# Approximate values from a learned model for materials that may not exist (not simulated directly)

ML-r²SCAN gives the LuB₂/SiGe (110) interface an interface energy of 1.13 J/m^2. ML-r²SCAN predicts that Ni2In3 on Si(111), with segregated W has an interface energy of 0.88 J/m^2. ML-r²SCAN predicts that the Gd₅Si₃/AlGaN₂ (101̄0) interface has an interface energy of 0.16 J/m^2. ML-r²SCAN predicts that the WB₂/6H-SiC (0001) interface has an interface energy of 1.37 J/m^2. ML-r²SCAN predicts that the Pt₃Pb/ZnO (101̄0) interface has an interface energy of 0.80 J/m^2. ML-r²SCAN gives the VPt₂/AlGaSb₂ (001) interface an interface energy of 0.10 J/m^2. ML-r²SCAN gives the CrB₂/Si (110) interface an interface energy of 1.24 J/m^2. ML-r²SCAN predicts that PdSn on 6H-SiC(000-1) has an interface energy of 1.68 J/m^2. ML-r²SCAN gives the Hf₅Sn₃/c-BN (001) interface an interface energy of 2.83 J/m^2. ML-r²SCAN predicts that the CoSi₂/AlAs (110) interface has an interface energy of 1.59 J/m^2. ML-r²SCAN gives the MoP/ZnO (0001̄) interface an interface energy of 0.51 J/m^2. ML-r²SCAN gives the FeGe/GaN (0001) interface an interface energy of 1.96 J/m^2. ML-r²SCAN gives the ErS/AlN (101̄0) interface an interface energy of 1.34 J/m^2. ML-r²SCAN predicts that the V₃Sn/Cd₂SeTe (001) interface has an interface energy of 0.71 J/m^2. ML-r²SCAN predicts that Pt3Si on Ge(001) has an interface energy of 0.08 J/m^2. ML-r²SCAN predicts that the TiPt₃/ZnS (001) interface has an interface energy of 1.20 J/m^2.